Surrogate-model predictions

{"compound": "monoclinic hafnia", "space_group": "P21/c", "system": "vanadium interstitial defect neighboring interstitial hafnium", "method": "ML-estimated HSE06", "binding energy (positive if they attract) (between neutral defects) [eV]": 1.53}
{"compound": "3C-silicon carbide", "system": "lanthanum–vacancy pair moving on the silicon sublattice, 1- charge state", "method": "estimated r²SCAN", "migration barrier [eV]": 4.62}